Properties predicted by machine learning for known or invented materials (not first-principles results):

ML-r²SCAN+rVV10 run on Cu7Fr (201) surface (#12) finished: vacuum work function = 2.99 eV
ML-r²SCAN+rVV10 run on As8Te31Se61 glass (at.%) (remark: a learned potential made the glass) finished: elastic modulus (E) = 15.3 GPa
ML-r²SCAN+rVV10 run on Bi4SnBa3 (#62) finished: valence-band hole effective mass = 0.51 m0
ML-r2SCAN meta-GGA run on Fe50Ti6B18P26 glass (at.%) (remark: a learned potential made the glass) finished: per-atom formation energy = -0.17 eV per atom